Surrogate-model predictions

We ran surrogate r2SCAN+rVV10 on Ho(10-11) (P63/mmc)/Nb3Sn(111) (Pm-3n) and found that its work per unit area to separate the interface into two free surfaces is 3.11 J m-2.